Rough figures, taken from calculations and perturbed at random.

[approximate hybrid DFT (HSE06)] The binding energy Eb (Al_Zn (q = +1) + H_i (q = +1) ⇌ (Al_Zn–H_i) (q = +2), > 0 is attractive) for Zn-site Al complexed with a H interstitial (Al_Zn–H_i) in monoclinic InGaZnO4 (P2/m, ordered alloy structure) is about -0.6 eV.
Evaluating the binding energy Eb (Al_Zr (q = -1) + V_O (q = +1) ⇌ (Al_Zr–V_O) (q = 0), > 0 is attractive) for Zr-site Al complexed with an O vacancy (Al_Zr–V_O) in baddeleyite (ZrO2) with approximate hybrid DFT (HSE06) gives 0.16 eV.
The entry for Zn-site Al complexed with a H interstitial (Al_Zn–H_i) in monoclinic InGaZnO4 (P2/m, ordered alloy structure) records the approximate DFT (r2SCAN) binding energy Eb (Al_Zn (q = +1) + H_i (q = +1) ⇌ (Al_Zn–H_i) (q = +2), > 0 is attractive) as about -0.5 eV.
For reference, the approximate DFT (r2SCAN) binding energy Eb (Cl_S (q = 0) + Cl_S (q = 0) ⇌ (Cl_S–Cl_S) (q = 0), > 0 is attractive) for S-site Cl complexed with S-site Cl (Cl_S–Cl_S) in 2H-WS2 is about 0.34 eV.
[approximate hybrid DFT (HSE06)] The binding energy Eb (Fermi energy at the valence band edge, > 0 is attractive) for a F interstitial complexed with a H interstitial (F_i–H_i) in α-quartz SiO2 (P3_221) (remark: F_i(+1) can rearrange into a lower defect; F_i can rearrange into a lower defect) is -0.4 eV.
The short answer is that the approximate PBE0 binding energy Eb (N_O (q = 0) + P_Ge (q = +1) ⇌ (N_O–P_Ge) (q = +1), > 0 is attractive) for O-site N complexed with Ge-site P (N_O–P_Ge) in α-quartz GeO2 (P3_121) is about 0.13 eV.
